Crystal & Theory & Remark & Interfacial work of separation [J/m^2] \\
\hline
K(110) on BaSO4(001) (baryte structure) & ML-r²SCAN+rVV10 & this method failed a lab check & 0.2 \\